Surrogate-model predictions

| compound | system | method | result |
|---|---|---|---|
| ferroelectric orthorhombic HfO2 | N_i interstitial beside a vacancy on the oxygen site | ML-HSE06 | complex binding energy for total charge +1 2.09 eV |
| 4H-SiC | substitutional Fe on the C sublattice next to Sc at a Si site | surrogate HSE06 | fixed-charge binding energy for Fe_C(+2) + Sc_Si(0) → Fe_C–Sc_Si(+2) 1.36 eV |
| θ-Al2O3 | Ti at a site normally held by Al paired with the As_O substitutional defect at nearest-neighbour distance | estimated HSE06 | binding energy (attraction positive) for As_O(-1) + Ti_Al(-1) → As_O–Ti_Al(-2) -0.07 eV |